A fitted model's guesses (not calculations):

We ran ML-r2SCAN on Co$_{0.7}$Fe$_{0.25}$P$_{0.05}$ metallic glass (remark: a learned potential made the glass) and found that its per-atom formation energy is 0.0 eV/atom.

When Si$_3$Ge(112) [P$\bar{4}$m2] [diamond structure (110)]/6H SiC(0001)B is calculated with ML-r²SCAN+rVV10 (remark: this method failed a lab check), the work of interfacial separation is 3.6 J/m^2.

When monoclinic La$_4$In$_4$IrRh (C2) is calculated with ML-r²SCAN, quasi-harmonic to first order, the direction-averaged linear expansion coefficient α$_L$(300 K) computed with the r2SCAN functional is 12 ×10⁻⁶ K⁻¹.

When Ba2TiReN5 (P-421c) is calculated with ML-r2SCAN, the low-frequency dielectric constant is 20.

When monoclinic BaLa$_2$Te$_2$Se$_2$ (P2/m) is calculated with ML-r²SCAN+rVV10 (remark: without LO-TO splitting), the maximum zone-center phonon frequency (no LO-TO splitting) is 171 cm^-1.

We ran ML-r²SCAN+rVV10 on CuPd(110) deposited on V-terminated VB$_2$(0001) (aluminium diboride structure) (remark: this method failed a lab check) and found that its work of separation (WoS) is 4.8 J/m^2.

We ran ML-r2SCAN on hexagonal Ca$_3$GaN$_3$ (P6$_3$/m) and found that its ε$_∞$ (r2SCAN) is 5.8.

When tetragonal Be$_3$P$_2$ (I$\bar{4}$2d) (carriers: holes) is calculated with ML-HSE06 with spin-orbit coupling where it matters, averaged at 300 K, over all directions, the average hole effective mass (HSE06) is 0.4 m_e.

When Y9Mg3In4Au8 (P4/mmm) is calculated with ML-r2SCAN, the intraband plasma frequency is 3.0 eV.

We ran ML-r2SCAN on the (010) face of orthorhombic Y$_{14}$Zr$_3$Co$_3$Si$_{14}$ (Ibam) and found that its WF is 3.4 eV.

When a-C$_{0.52}$Sb$_{0.48}$ (ρ = 2.116 g/cm³) is calculated with ML-r²SCAN+rVV10 (remark: a learned potential made the glass), the per-atom formation energy is 0.3 eV/atom.

We ran ML-r²SCAN+rVV10, averaged at 300 K on monoclinic YMo$_2$BiO$_9$ (C2/c) and found that its direction-averaged hole mass is 3.2 m_e.